Crystal	Space group	System	Theory	Remark	Result
amorphous Ge11S64Se25	-	-	ML-r2SCAN+rVV10	a learned potential made the glass	gravimetric density 2.80 g/cm3
orthorhombic BaPd(010) contact on half-Heusler YPtSb(110)	-	-	ML-r2SCAN+rVV10 with HSE06 band edges	this method failed a lab check	n-SBH 0.74 eV
interface between Pd(001) and Sn-terminated CaSnO3(010) (orthorhombic perovskite type)	-	-	ML-r2SCAN+rVV10	this method failed a lab check	work of separation W_sep 1.88 J/m2
R-3m CaCN2(11-20) on P63/mmc BN(0001)	-	-	ML-r2SCAN+rVV10 with HSE06 band edges	-	valence band offset of CaCN2 with respect to BN 1.80 eV
cubic HfRu(100) contact on TiSi2-type RuAl2(001)	-	-	ML-r2SCAN+rVV10 with HSE06 band edges	this method failed a lab check	n-SBH 0.89 eV
Sc3Zr deposited on a-Al2O3	-	-	ML-r2SCAN	a learned potential made the glass; this method failed a lab check	effective metal work function 3.47 eV
CoCO3F	P2/m	-	ML-r2SCAN+U	-	formation energy from the elements -1.49 eV/atom
Cmcm LaRh(010) on I4/mmm Rb2HgO2(001)	-	-	ML-r2SCAN+rVV10 with HSE06 band edges	this method failed a lab check	n-SBH 0.32 eV
Ti3SiC2/InP(110) interface	-	-	ML-r2SCAN	-	interfacial energy per unit area (γ_int) -0.86 J/m2
Nb5Ca11 intermetallic	Pm	(1 1 0) slab	ML-r2SCAN	-	specific surface energy 0.63 J/m2
rutile-type IrO2	-	neutral oxygen vacancy (VO), O-rich conditions	ML-r2SCAN	-	formation energy 3.97 eV
Hg solute in Rh at 800 K	-	-	ML-r2SCAN	-	ΔG_seg (bulk → GB) -0.69 eV
GdNb2 intermetallic	Fd-3m	(3 3 1) slab	ML-r2SCAN	-	specific surface energy 1.63 J/m2
AgCuGe2Sn2S8	Imm2	at 300 kelvin	ML-r2SCAN	-	lattice contribution to thermal conductivity in the isotopically pure limit 1.36 W m⁻¹ K⁻¹
amorphous TaLuOxNy (Ta:Lu = 92:8, O:N = 80:20)	-	-	ML-r2SCAN+rVV10	a learned potential made the glass	gravimetric density 8.32 g/cm3
BaPdCuAl5 intermetallic	Imm2	Ba–Cu antisite pair, charge: 0	ML-r2SCAN	-	defect formation energy E_form of a closely spaced antisite pair 4.75 eV